Approximate values from a learned model for possibly hypothetical materials:

According to ML-r2SCAN+rVV10, a-Nb₂₅Si₇₅ (at.%, ρ = 2.305 g/cm³) (remark: a learned potential made the glass) has a formation energy of 0.10 eV/atom.